At the ML-r²SCAN+rVV10 with HSE06 band edges level, the ML MoSSe (Se side down)/Sb(01-12) interface (remark: this method failed a lab check) shows an n-type Schottky barrier height of 0.7 eV.
At the ML-RPBE level, a (110)-oriented surface of cubic Cu3Ho3Sb4 (I-43d, #220) shows a nitrogen adsorption energy calculated with the RPBE functional of -0.2 eV.
At the ML model of a dielectric-dependent hybrid+SOC level, the interface of β-In0.25Ga1.75O3 with β-Al0.75Ga1.25O3 on a (010) β-AlIn0.5Ga0.5O3 substrate (remark: this method failed a lab check) shows an E_v(β-In0.25Ga1.75O3) - E_v(β-Al0.75Ga1.25O3) of -0.1 eV.
According to ML-r²SCAN with HSE06's shift, a-(Lu2O3)0.473(HfO2)0.45(Y2O3)0.078 (remark: a learned potential made the glass; this method failed a lab check) has an estimated Tauc bandgap E_g of 5.3 eV.
According to ML-HSE06 on a learned potential's paths, Ag vacancy (V_Ag) diffusion in tetragonal Ag3S4Sb (I-42m, #121) (ion charge: 1, path: the easiest) has a migration energy of 0.4 eV.
At the ML-DFT-r2SCAN level, hexagonal AuO2Tm (P6_3/mmc, #194) shows a G of 34 GPa.
According to ML-DFT-r2SCAN, cubic CrGaMnTa (F-43m, #216) has a ΔE_f of -0.1 eV atom⁻¹.
According to ML-DFT-r2SCAN, monoclinic GaLa6Ru2 (C2/m, #12) has a ħω_p of 2.6 eV.
At the ML-DFT-r2SCAN level, monoclinic AlGe2Mg2P5 (P2_1, #4) shows an effective mass of electrons of 0.5 m0.
At the ML-PBEsol+SOC level, tetragonal AuBaSn3 (I4mm, #107) shows a resistivity ρ at 300 K of 21 μΩ-cm.
According to ML-r²SCAN+rVV10 with HSE06 band edges, a CuZn(110) coating on CaZrO3(001) (orthorhombic perovskite structure) has an n-type Schottky barrier height of 1.9 eV.
At the ML-DFT-HSE06 level, a (001)-oriented surface of tetragonal FGaMoO4 (P4/nmm, #129) (from the bulk band edges) shows an ionization potential of 9.9 eV.
At the ML-r²SCAN with hybrid band edges level, MgSiO3 deposited on GaN (remark: a learned potential made the glass; this method failed a lab check) shows a conduction band offset (CBO, MgSiO3 relative to GaN) of 3.0 eV.
According to ML-r²SCAN+rVV10, amorphous Mg50Sb20Bi20S10 (remark: a learned potential made the glass) has a gravimetric density of 4.8 g/cm3.
According to ML-r²SCANh, monoclinic B2S4Sr (Cc, #9) has an ε(0) of 9.
At the ML-r²SCAN+rVV10 level, Cmcm NbB(010) on P42/mnm MgSb2O6(100) (remark: this method failed a lab check) shows a work of separation of 4.3 J/m^2.